Estimates for ideal, clean interfaces

Task: estimate the ML-predicted r2SCAN+rVV10 result for Pnma SrHfO3(001) on I-42d CuAlS2(101).
Answer: work of separation 1.6 J/m²

Task: estimate the ML-predicted r2SCAN+rVV10 result for tetragonal WSi2(101) on a tetragonal Ta2Ni(101) substrate.
Answer: work of separation 4.6 J/m²

Task: estimate the ML-predicted r2SCAN+rVV10 result for V(110) deposited on LaScO3(010) (remark: this method failed a lab check: a work of adhesion's change between two substrates).
Answer: work of separation 2.2 J/m²

Q: What does ML-predicted r2SCAN+rVV10 give for rhombohedral KPrO2(0001) on an orthorhombic BaCO3(001) substrate?
A: The work of separation is 0.8 J/m².